Estimates, from a fitted model

Columns: ML-estimated bulk modulus [GPa]; ML-estimated room-temperature thermal conductivity [W/(m K)]; ML-estimated Debye temperature [K]; ML-estimated average atomic volume [Å³]
Nb3.36Ge0.64 is 180 11.6 338 17.51
Al₂ZnCo₃S₇ (aluminum zinc cobalt sulfide) is 80 2.92 368 17.45
GeMg is 54 14.8 347 20.3
PWS₅ is 17 4.57 200 24.2
Ge₀.₉₆Pd₀.₀₄O₂ is 120 23.2 532 11.43
orthorhombic Cr₆Se (chromium selenide) (Pmna) is 130 5.8 439 12.74
Na₆Sb₂YbAs is 28 1.23 228 27.3
Si₀.₉Sn₀.₁ is 90 21.8 500 21.2
Nb₀.₉Ta₀.₁Te₂ (niobium tantalum telluride) is 44 3.14 186 26.1
Sn(SO₃)₂ is 17 3.17 241 14.91
Lu₆Mg₂VS₃ (lutetium magnesium vanadium sulfide) is 80 3.31 247 21.9
AlBrO is 37 5.6 321 18.42
KAg₃(RhO₃)₂ is 90 1.51 241 14.10
intermetallic BaNi₃Sn₂ is 73 11.7 236 20.1
RbC₃ (rubidium carbide) is 24 8.1 210 21.4
intermetallic Al₂Cr is 110 13.1 521 14.32